Estimates from a network trained on simulations for known or invented materials:

Calculations on the Cu$_3$Au(111)–LaInO$_3$(001) interface with ML-r2SCAN+rVV10 with HSE06 band edges yield a Schottky barrier to the conduction band of 1.77 eV.
With ML-r2SCAN+rVV10 with HSE06 band edges, we obtain for the CuAu(101)–Sr-ended SrZrO$_3$(101) interface a Schottky barrier to the conduction band of 2.33 eV.
Calculations on Pt3Sn(111) on LiTaO3(11−20) (lithium niobate structure) with ML-r2SCAN+rVV10 with HSE06 band edges yield a Schottky barrier to the conduction band of 1.82 eV.
Calculations on the Ag(111)–BaWO$_4$(001) interface with ML-r2SCAN+rVV10 with HSE06 band edges yield a Schottky barrier to the conduction band of 2.16 eV.
With ML-r2SCAN+rVV10 with HSE06 band edges, we obtain for the Cr(110)–PbO(001) interface a Schottky barrier to the conduction band of 0.54 eV.
With ML-r2SCAN+rVV10 with HSE06 band edges, we obtain for the Os(0001)–Mg-ended KMgF$_3$(001) interface a Schottky barrier to the conduction band of 5.12 eV.
With ML-r2SCAN+rVV10 with HSE06 band edges, we obtain for the Cr(110)–YVO$_4$(100) interface a Schottky barrier to the conduction band of 0.38 eV.
With ML-r2SCAN+rVV10 with HSE06 band edges, we obtain for Ga(010) on MgGa2O4(001) (spinel structure) a Schottky barrier to the conduction band of 1.66 eV.